# Approximate values from a learned model for possibly hypothetical materials

According to ML-DFT-r2SCAN, the amorphous HfSiO4–crystalline NbAlC2 interface (remark: a learned potential made the glass) has a rigid work of separation of 1.90 J/m².
According to ML-DFT-r2SCAN, the amorphous HfO2–crystalline TcC interface (remark: a learned potential made the glass) has a rigid work of separation of 1.58 J/m².
At the ML-DFT-r2SCAN level, the amorphous SiO2–Ir3Nb interface (remark: a learned potential made the glass) shows a rigid work of separation of 1.08 J/m².
At the ML-DFT-r2SCAN level, the amorphous HfO2–AuCu interface (remark: a learned potential made the glass) shows a rigid work of separation of 0.93 J/m².
According to ML-DFT-r2SCAN, crystalline WNi on amorphous HfSiO4 with 4.5 O/nm² between them (remark: a learned potential made the glass) has a rigid work of separation of 1.52 J/m².
According to ML-DFT-r2SCAN, Ti3Fe on amorphous SiO2 (remark: a learned potential made the glass) has a rigid work of separation of 3.04 J/m².
According to ML-DFT-r2SCAN, SnSb on amorphous Al2O3 (remark: a learned potential made the glass) has a rigid work of separation of 0.33 J/m².
According to ML-DFT-r2SCAN, the amorphous SiO2–Ta3Al interface (remark: a learned potential made the glass) has a rigid work of separation of 1.64 J/m².
At the ML-DFT-r2SCAN level, the amorphous HfSiO4–Al3Hf interface, interfacial oxygen 7 nm⁻² (remark: a learned potential made the glass) shows a rigid work of separation of 2.00 J/m².
At the ML-DFT-r2SCAN level, the amorphous ZrO2–NbMg interface (remark: a learned potential made the glass) shows a rigid work of separation of 2.08 J/m².
According to ML-DFT-r2SCAN, the amorphous ZrO2–ZrTi interface (remark: a learned potential made the glass) has a rigid work of separation of 4.51 J/m².
At the ML-DFT-r2SCAN level, crystalline TcW on amorphous Al2O3 with 4.5 O/nm² between them (remark: a learned potential made the glass) shows a rigid work of separation of 2.10 J/m².
According to ML-DFT-r2SCAN, CaIn on amorphous Al2O3 with 4.5 O/nm² between them (remark: a learned potential made the glass) has a rigid work of separation of 2.66 J/m².
At the ML-DFT-r2SCAN level, the amorphous HfSiO4–Ba3Ni interface (remark: a learned potential made the glass) shows a rigid work of separation of 2.36 J/m².
At the ML-DFT-r2SCAN level, the amorphous HfO2–largely disordered PdW interface, interfacial oxygen 4.5 nm⁻² (remark: a learned potential made the glass) shows a rigid work of separation of 2.77 J/m².
At the ML-DFT-r2SCAN level, the amorphous Al2O3–CuAl interface (remark: a learned potential made the glass) shows a rigid work of separation of 1.50 J/m².
According to ML-DFT-r2SCAN, the amorphous Al2O3–ReMo3 interface (remark: a learned potential made the glass) has a rigid work of separation of 2.32 J/m².
At the ML-DFT-r2SCAN level, the amorphous ZrO2–crystalline CrTa interface (remark: a learned potential made the glass) shows a rigid work of separation of 3.71 J/m².
At the ML-DFT-r2SCAN level, the amorphous HfO2–Hf3Ni interface, interfacial oxygen 2 nm⁻² (remark: a learned potential made the glass) shows a rigid work of separation of 3.86 J/m².
At the ML-DFT-r2SCAN level, crystalline W3TiN4 on amorphous ZrO2 with 4.5 O/nm² between them (remark: a learned potential made the glass) shows a rigid work of separation of 4.60 J/m².
According to ML-DFT-r2SCAN, the amorphous Al2O3–ReSi interface, interfacial oxygen 4.5 nm⁻² (remark: a learned potential made the glass) has a rigid work of separation of 2.38 J/m².
According to ML-DFT-r2SCAN, the amorphous SiO2–AgRe interface (remark: a learned potential made the glass) has a rigid work of separation of 0.28 J/m².
At the ML-DFT-r2SCAN level, the amorphous HfO2–crystalline Ta3HfC4 interface, interfacial oxygen 4.5 nm⁻² (remark: a learned potential made the glass) shows a rigid work of separation of 3.33 J/m².
At the ML-DFT-r2SCAN level, Cu3Sn on amorphous Al2O3 (remark: a learned potential made the glass) shows a rigid work of separation of 0.46 J/m².